Estimates from a network trained on simulations (not first-principles results)

an ML model of a dielectric-dependent hybrid + SOC run on β-Al₁.₂₅In₀.₂₅Ga₀.₅O₃/β-Ga₁.₂₅Al₀.₇₅O₃, strained to β-Ga₂O₃ (001) (remark: this method failed a lab check) finished: electron barrier from β-Al₁.₂₅In₀.₂₅Ga₀.₅O₃ into β-Al₀.₇₅Ga₁.₂₅O₃ = 0.0 eV
ML-r²SCAN+rVV10 run on TiSe(101̄0)/ZrB₁₂(100) interface (remark: this method failed a lab check) finished: work of separation W_sep = 1.9 J/m²
an ML model of a dielectric-dependent hybrid + SOC run on NaNbO₃/LaScO₃, strained to Ba₀.₅Pb₀.₅TiO₃ (001) (remark: this method failed a lab check) finished: hole barrier from NaNbO₃ into LaScO₃ = 0.0 eV
ML-r²SCAN run on triclinic Cs₃CaBiVTe₃ (P1̄, no. 2) finished: κL (avg., isotopically pure, 300 K, r2SCAN-BTE) = 0.3 W m⁻¹ K⁻¹
ML-r²SCAN+rVV10 run on amorphous Ta63Ge26Si11 oxide (remark: a learned potential made the glass) finished: formation energy per atom = -2.7 eV/atom
ML-r²SCAN run on Y4In2O (P21/m) finished: predicted energy band gap = 0.0 eV
ML-r²SCAN+rVV10 run on amorphous Te58B42 oxide (remark: a learned potential made the glass) finished: formation energy per atom = -1.6 eV/atom
ML-HSEsol run on tetragonal LiZn₂GaS₄ (I4̄2m, no. 121) finished: high-frequency dielectric constant ε∞ = 4.8
ML-r²SCAN run on FeW on amorphous HfSiO4 (remark: a learned potential made the glass) finished: unrelaxed W_sep = 1.8 J/m²
ML-r²SCAN run on K3Pt4Cd4 (R-3m) (remark: without LO-TO splitting) finished: highest phonon wavenumber at q = 0 (without LO–TO splitting) = 190 cm⁻¹
ML-HSEsol run on Ca3SO6 (R-3) finished: high-frequency dielectric constant ε∞ = 3.0
ML-HSE06 run on orthorhombic PmAlO₃ (Pnma, no. 62) (remark: without LO-TO splitting) finished: highest phonon wavenumber at q = 0 (without LO–TO splitting) = 768 cm⁻¹
an ML model of the study of adsorption in HSE06+D4 (starting from r²SCAN+rVV10's structures) run on monoclinic Nd₃Al₅Sn₅ (C2/m, no. 12), (100)-oriented surface finished: CO adsorption energy (HSE06+D4) = -0.7 eV
an ML model of a dielectric-dependent hybrid + SOC run on Ba0.5Pb0.5SnO3/Ba0.5Sr0.5HfO3 on PrScO3(001) (remark: this method failed a lab check) finished: hole barrier from Ba₀.₅Pb₀.₅SnO₃ into Ba₀.₅Sr₀.₅HfO₃ = 0.5 eV
ML-r²SCAN+rVV10 with HSE06 band edges run on TiN(001) on a SrO-terminated cubic perovskite-structured SrTiO₃(001) substrate finished: n-SBH = 0.1 eV
ML-HSE06 + SOC run on Ga₀.₆₈₇₅Al₀.₃₁₂₅Sb/In₀.₆₈₇₅Ga₀.₃₁₂₅As₀.₅Sb₀.₅, strained to GaSb (001) (remark: this method failed a lab check) finished: hole barrier from Al₀.₃₁₂₅Ga₀.₆₈₇₅Sb into In₀.₆₈₇₅Ga₀.₃₁₂₅As₀.₅Sb₀.₅ = 0.1 eV